Surrogate-model predictions

We ran estimated HSE06 hybrid DFT on a Si–Li defect pair (Si_Cu–Li_Cu) in cubic Cu2O in #224 and found that its binding energy (positive if they attract) (Li_Cu(0) + Si_Cu(-1) → Li_Cu–Si_Cu(-1)) is 0.1 eV.
We ran surrogate r2SCAN meta-GGA on Co_i migration in monoclinic Al2O3 in #12 (θ-phase, q=+1) and found that its migration barrier is 0.29 eV.
We ran ML-estimated r2SCAN meta-GGA on migration of the N_P–V_P pair in GaP (q=-2) and found that its migration barrier is 2.85 eV.
When S on O's site next to interstitial Cu in bixbyite In2O3 in Ia-3 is calculated with ML-predicted HSE06 hybrid DFT, the binding energy (positive if they attract) (S_O(+4) + Cu_i(+2) → S_O–Cu_i(+6)) is -2.22 eV.
When a N–Mn defect pair (N_i–Mn_i) in monoclinic HfO2 is calculated with ML-HSE06 hybrid DFT (remark: shallow levels aren't counted), the transition level above valence band (+1/0) is 2.93 eV.
We ran surrogate HSE06 hybrid DFT on a C–P defect pair (C_i–P_Si) in alpha-quartz O2Si (remark: shallow levels aren't counted) and found that its transition level above valence band (+2/+1) is 1.87 eV.
When a Cu–Se defect pair (Cu_i–Se_C) in 4H-CSi is calculated with ML-predicted HSE06 hybrid DFT, the binding energy (positive if they attract) (Se_C(+2) + Cu_i(+1) → Se_C–Cu_i(+3)) is -0.83 eV.
We ran ML-estimated HSE06 hybrid DFT on a vacancy–N defect pair (V_N–N_B) in h-BN in #194 (remark: shallow levels aren't counted) and found that its transition level above valence band (0/-1) is 3.97 eV.
When Sc on Ga's site next to interstitial Ga in beta-Ga2O3 in C2/m is calculated with surrogate HSE06 hybrid DFT, the binding energy (positive if they attract) (Fermi level at the host's own trapped hole's level) is 0.37 eV.
We ran ML-estimated HSE06 hybrid DFT on In on Zr's site next to interstitial N in HfZrO4 in Pc (an ordered alloy) and found that its binding energy (positive if they attract) (In_Zr(-1) + N_i(+1) → In_Zr–N_i(0)) is 0.43 eV.
We ran ML-HSE06 hybrid DFT on a Si–P defect pair (Si_Ge–P_Ge) in zinc-blende Si0.5Ge0.5 (an ordered alloy) and found that its binding energy (positive if they attract) (Fermi level at the valence band's top) is -0.02 eV.
When Ge on Y's site next to interstitial vanadium (V, which isn't a vacancy) in cubic Y2O3 in Ia-3 is calculated with ML-HSE06 hybrid DFT, the binding energy (positive if they attract) (Ge_Y(-1) + vanadium_i(+1) → Ge_Y–vanadium_i(0)) is 1.67 eV.
We ran ML-estimated HSE06 hybrid DFT on F on O's site next to Zr on La's site in hexagonal La2O3 in P-3m1 and found that its binding energy (positive if they attract) (between neutral defects) is 0.58 eV.
When B on Al's site next to O on N's site in wurtzite AlN in P63mc is calculated with ML-estimated HSE06 hybrid DFT, the binding energy (positive if they attract) (between neutral defects) is 0.9 eV.
When As on Zn's site next to B on Zn's site in zinc-blende ZnTe is calculated with ML-predicted HSE06 hybrid DFT, the binding energy (positive if they attract) (As_Zn(0) + B_Zn(+1) → As_Zn–B_Zn(+1)) is 0.29 eV.
We ran estimated HSE06 hybrid DFT on Cl on As's site next to interstitial Co in zinc-blende GaAs in F-43m and found that its binding energy (positive if they attract) (Cl_As(0) + Co_i(+1) + 2 e⁻ → Cl_As–Co_i(-1)) is 0.41 eV.
When B_i migration in GaSb (q=-1) is calculated with ML-r2SCAN meta-GGA, the migration barrier is 0.64 eV.
We ran ML-HSE06 hybrid DFT on Y on Ga's site next to interstitial F in wurtzite GaN in P63mc and found that its binding energy (positive if they attract) (Y_Ga(0) + F_i(-1) → Y_Ga–F_i(-1)) is 0.76 eV.
We ran estimated HSE06 hybrid DFT on Cr migration by the interstitial mechanism in CdTe in F-43m (zinc-blende, charge +2) and found that its migration barrier is 0.66 eV.
We ran ML-estimated HSE06 hybrid DFT on a Ge-vacancy complex (V_C–Ge_C) in cubic C in #227 and found that its binding energy (positive if they attract) (between neutral defects) is 6.32 eV.
When a Fe–Pt defect pair (Fe_i–Pt_Si) in Si is calculated with ML-HSE06 hybrid DFT, the binding energy (positive if they attract) (Pt_Si(-1) + Fe_i(0) → Pt_Si–Fe_i(-1)) is 0.91 eV.
We ran ML-predicted r2SCAN meta-GGA on As migration by the vacancy mechanism in Ir in Fm-3m (fcc, on Ir's site, paired with a vacancy of Ir) and found that its migration barrier is 1.95 eV.
When Mn on Ge's site next to interstitial Be in alpha-quartz GeO2 in P3121 is calculated with estimated HSE06 hybrid DFT (remark: shallow levels aren't counted), the transition level below conduction band (+2/+1) is 3.76 eV.
When a Te–F defect pair (Te_O–F_O) in MgO is calculated with ML-HSE06 hybrid DFT, the binding energy (positive if they attract) (F_O(+1) + Te_O(0) → F_O–Te_O(+1)) is 0.32 eV.